A fitted model's guesses for real and hypothetical materials (not simulated directly)

At the ML-r²SCAN+rVV10 level, the Fm-3m HfB12 (111)/F-43m HoAuSn (100) interface (remark: this method failed a lab check) shows an interfacial work of separation of 2.5 J/m².
According to ML-r²SCAN+rVV10, Y15Sb2Te4SeS8 in I4/mmm, tetragonal has an enthalpy of formation of -2.0 eV per atom.
At the ML-r²SCAN+rVV10 level, Al0.56B0.44O1.04N0.31 glass (remark: a learned potential made the glass) shows a formation energy per atom of -2.5 eV per atom.
At the ML-HSE06 level, C15H20N2O3 in Cc, monoclinic shows an estimated Eg of 4.3 eV.